# Machine-learning estimates for known or invented materials (not first-principles results)

With ML-DFT-r2SCAN, we obtain for Ho₄Ni₇Ge₆ (Im3̄m, cubic) a phonon-limited resistivity at 300 K of 50 μΩ cm.
Calculations on AlGaSb₂(001) contacted by HfAl₃ with ML-r2SCAN with HSE06 band edges (remark: this method failed a lab check) yield an electron barrier of 0.41 eV.
With ML-DFT-r2SCAN, we obtain for Se and Tl on each other's sites in Tl2SeO4 (P212121) (charge: 0) an energy to exchange two nearby atoms of 2.12 eV.
Calculations on non-crystalline Si-Y-Nb-O (cation ratio Si:Y:Nb = 79:16:5) with ML-r2SCAN+rVV10 (remark: a learned potential made the glass) yield a density of 2.84 g/cm³.
Calculations on BaTe(100) grown on Cu₂O(110) with ML-r2SCAN+rVV10 with HSE06 band edges yield a valence offset (film less substrate) of 0.06 eV.
With ML-DFT-r2SCAN, we obtain for Y2CuGe2 (C2/m) an energy of formation of -0.81 eV/atom.
Calculations on non-crystalline SiSrYON (31.3 at.% Si, 5.9 at.% Sr, 2.4 at.% Y, 36.8 at.% O and 23.5 at.% N) with ML-DFT-HSE06 (remark: a learned potential made the glass) yield a predicted gap with tail states of 4.36 eV.
With ML-r2SCAN+rVV10, we obtain for monolayer α-In2Se3 (octahedral In down) on TiS2 a unrelaxed work of separation of 0.25 J/m².
Calculations on the (001) Sc₄As surface (C2/m, monoclinic) with an ML model of the study of adsorption in HSE06 (starting from r2SCAN's structures) yield an adsorption energy of H by HSE06 of -1.33 eV.
With ML-DFT-r2SCAN, we obtain for MgW₂SN₄ (P6̄, hexagonal) an energy of formation of -0.63 eV/atom.
Calculations on Sr₃LaH₂ (Cmcm, orthorhombic) with ML-DFT-HSE06 yield a predicted band gap of 0.00 eV.
With ML-DFT-r2SCAN, we obtain for the (011) LiIn₂AsTeSe surface (Imm2, orthorhombic) an ionization energy of 5.52 eV.